Machine-learning estimates for possibly hypothetical materials (not simulated directly).

crystal  symmetry  system  functional  remark  result
PrSb₃O₉  P2₁/m  -  ML-r2SCAN meta-GGA  -  valence-band hole effective mass 4.7 m0
amorphous Si57Ni43 oxide  -  -  ML-r2SCAN with HSE06's shift  a learned potential made the glass; this method failed a lab check  predicted band gap energy by the Tauc method 4.98 eV
SiO$_{2}$/HfO$_{2}$ (amorphous, oxide dipole layer with Zr/Mo = 75/25)  -  -  ML-r2SCAN meta-GGA  a learned potential made the glass; this method failed a lab check; the HfO2 is largely crystalline  change in threshold voltage -0.143 V
Y$_{2}$Mg$_{4}$O$_{9}$  P$\bar{3}$c1  Mg vacancy migration, ion charge: 2, path: the easiest  ML-r2SCAN on a learned potential's paths  -  migration barrier 1.44 eV